# A fitted model's guesses

formula & symmetry & case & functional & remark & result \\
\hline
interface of CdTe with Hg0.375Cd0.625S0.25Te0.75 on a (001) ZnTe substrate & - & - & ML-HSE06 + SOC & this method failed a lab check & VBO (first layer relative to the second layer) 0.05 eV \\
cubic Hf7LiN8 & Fm-3m, no. 225 & - & ML-r2SCAN, from the Fermi surface & - & average Drude plasma frequency 6.19 eV \\
PdAs2(111) contact to B(10-11) & - & - & ML-r2SCAN+rVV10 with HSE06 band edges & this method failed a lab check & φBn 1.70 eV \\
hexagonal AuPtTh & P-6m2, no. 187 & (11-20) face & ML-RPBE & - & E_ads(O) from RPBE -1.72 eV \\
triclinic Co7Fe2GaMn14Se32 & P1, no. 1 & - & ML-r²SCAN & - & G-modulus 22.5 GPa \\
tetragonal In2AsP & P-4m2, no. 115 & H interstitial defect (H_i) & an ML model of the study of a defect (r2SCAN+rVV10, against HSE06's band edges) & further charges may be stable & formation energy of the defect with the Fermi level at mid-gap, under growth conditions that favour it 1.39 eV \\
tetragonal Ga3RuMg2 & P4/mmm, no. 123 & - & ML-r²SCAN & - & ΔHf -0.20 eV atom⁻¹ \\
a-Si–Mg–Ta–O–N (18.4 at.% Si, 16.8 at.% Mg, 3.9 at.% Ta, 56 at.% O and 4.9 at.% N) & - & - & ML-HSE06 & a learned potential made the glass & predicted band gap (tail states included) 4.72 eV \\